Q: What does ML-r²SCAN give for amorphous Si60Y28La12 oxynitride with 19% N (remark: a learned potential made the glass)?
A: The formation energy is -2.89 eV/atom.

Task: estimate the ML model of the study of adsorption in HSE06 (starting from r2SCAN's structures) result for a ZnSb2O6(010) slab (P2_1/c, no. 14).
Answer: adsorption energy E_ads of H2O calculated with the HSE06 hybrid functional -1.14 eV